Output of a DFT surrogate for materials that may not exist (not first-principles results):

ML-r2SCAN meta-GGA predicts that Sr2NiWO6 in P21/c has an isotope-pure κ_ph at room temperature, averaged over directions (BTE, r2SCAN) of 3.21 W/(m K).
ML-GW (G0W0 from r2SCAN) gives PbBa15Ge8Si8N32 in P1 an estimated band gap of 3.34 eV.
ML-r2SCAN+rVV10 predicts that tetragonal Ti5Te4(110) on top of tetragonal BaSe3(001), lattice match 2 (remark: this method failed a lab check) has an interfacial work of separation of 0.89 J/m2.
ML-RPBE predicts that Nb5Sn3Bi4P6 (30-1) in C2 has a nitrogen adsorption energy calculated with the RPBE functional of -0.17 eV.
ML-r2SCAN meta-GGA gives CrAg6Cu5 in Cmmm a plasma energy of 5.48 eV.
ML-HSE06 hybrid DFT gives amorphous P13S15Sb9Se57Si6 (remark: a learned potential made the glass) an estimated gap without tail states of 2.21 eV.
ML-r2SCAN+rVV10 gives the PtTe/ZrSe2 monolayer junction an unrelaxed W_sep of 0.30 J/m2.
ML-r2SCAN with HSE06 band edges predicts that Ti2AlN on β-Ga2O3(-201) (remark: this method failed a lab check) has a Schottky barrier height for electrons of -0.45 eV.
ML-r2SCAN+D4 gives Hf2Pd (110) in Fd-3m a surface energy γ of 2.12 J/m2.
ML-r2SCAN meta-GGA gives a dilute Hf solute in iridium in Fm-3m a solution energy relative to the elemental solute of -2.50 eV.
ML-r2SCAN meta-GGA gives a neutral O vacancy in Ca2Ga2O5 in Pbca (O-rich) an energy of formation of 4.47 eV.
ML-HSE06 hybrid DFT gives BaAlH5 (001) in P212121 (from the bulk band edges) a valence band maximum below the vacuum level of 5.20 eV.
ML-r2SCAN meta-GGA predicts that ZrMo7 in Im-3m has a shear modulus G of 105 GPa.
ML-DD-RSH-CAM predicts that a sulfur-on-selenium antisite (S_Se) in Mg4TeSe2S in P-4m2 (remark: further charges may be stable) has a transition level ε(−/0) measured from the VBM of 3.55 eV.
ML-r2SCAN+rVV10 predicts that Ca[Sc(OH)4]2·2H2O in P2/c has a shear modulus G of 24.1 GPa.
ML-r2SCAN+rVV10 predicts that Ba4OBr6 in P-1 has a shear modulus G of 10.9 GPa.
ML-r2SCAN with HSE06 band edges predicts that a CuSe2/Ge(110) Schottky contact (remark: this method failed a lab check) has a Schottky barrier height for electrons of 0.44 eV.
ML-r2SCAN meta-GGA predicts that Y(SiP2)F in Cmcm (at 300 K) has an isotopically pure κ_ph of 7.4 W/(m K).
ML-r2SCAN meta-GGA gives a neutral O vacancy in HgMoO4 in C2/c (O-rich) an energy of formation of 2.86 eV.
ML-r2SCAN+rVV10 predicts that a film of RuAl(110) on TiO2-terminated cubic perovskite-type BaTiO3(001) (remark: this method failed a lab check) has an interfacial work of separation of 1.97 J/m2.
ML-r2SCAN+rVV10 predicts that Im-3m Ta(110) on Pmc21 ScAlN2(110) [wurtzite (10-10)] (remark: this method failed a lab check) has an interfacial work of separation of 2.86 J/m2.
ML-r2SCAN meta-GGA gives Mg(H2PO2)2 in C2/c an ε_inf of 2.46.
ML-r2SCAN+rVV10 with HSE06 band edges gives a film of Pd(111) on rock salt-type KCl(110) a Schottky barrier height for electrons of 3.06 eV.
ML-r2SCAN meta-GGA predicts that CaMg2P2 in P-3m1 has a conduction-band effective mass of 0.41 m₀.